Compound & Space group & Functional & Bulk modulus [GPa] \\
\hline
monoclinic Ca1 La1 O6 Ti2 & P2$_1$ & ML-r2SCAN+U & 174 \\
monoclinic F10 Hg3 Sr2 & C2/m & ML-r²SCAN & 80 \\
tetragonal Mn1 Ni1 Pt5 & P4/mmm & ML-r²SCAN & 224 \\
tetragonal Al3 Au4 Ca1 & P4/mmm & ML-r²SCAN & 91 \\
triclinic F8 Li1 Pd2 Tl1 & P$\bar{1}$ & ML-r²SCAN & 40 \\
monoclinic Ca2 Ge8 H2 Mg5 O24 & C2/m & ML-r²SCAN & 96 \\
monoclinic Mn6 Sn1 & C2/m & ML-r²SCAN & 75 \\
triclinic Al6 Ba2 Ni1 Rh1 Sr2 & P$\bar{1}$ & ML-r²SCAN & 41 \\
monoclinic Ag3 Ge2 Pt1 & Cm & ML-r²SCAN & 98 \\
orthorhombic Ga5 Mg1 Pd6 & Cmmm & ML-r²SCAN & 151 \\
Y3ThSi2Se2 & R3m & ML-r²SCAN & 77 \\
trigonal Ca2 Pd1 Zn1 & P$\bar{3}$m1 & ML-r²SCAN & 34 \\